Neural-network predictions for known or invented materials (not calculations).

Calculations on SiGe covered by a-La0.6B0.4O1.5 with ML-r2SCAN with hybrid band edges (remark: a learned potential made the glass; this method failed a lab check) yield an electron injection barrier of 2.7 eV. Calculations on amorphous Tm0.7Dy0.3O1.5 on SiGe3 with ML-r2SCAN with hybrid band edges (remark: a learned potential made the glass; this method failed a lab check; 4f levels left out) yield an electron injection barrier of 2.3 eV. Calculations on AlGa2Zr2 in C2/m with ML-DFT-r2SCAN yield an elastic shear modulus of 76 GPa. Calculations on CuIrPt6Si4 in P-43m with ML-DFT-r2SCAN yield an unscreened plasma frequency of 4.0 eV. With ML-r2SCAN with HSE06 band edges, we obtain for an YPb2/4H-SiC(0001) Schottky junction (remark: this method failed a lab check) a Schottky barrier height for electrons of 1.4 eV. With ML-DFT-r2SCAN, we obtain for Al4GaO16Sc5Zn in P2/m a B0 of 192 GPa. Calculations on a-Ta–Ge–Se (22 at.% Ta, 32 at.% Ge and 46 at.% Se) with ML-r2SCAN+rVV10 (remark: a learned potential made the glass) yield an energy of formation from the elements of -0.4 eV atom⁻¹. Calculations on Al0.1875Ga0.8125As/GaAs0.5625Sb0.4375 on Al0.9375Ga0.0625As(001) with ML-HSE06 + spin-orbit coupling (remark: this method failed a lab check) yield a VBO (first layer relative to the second layer) of -0.7 eV.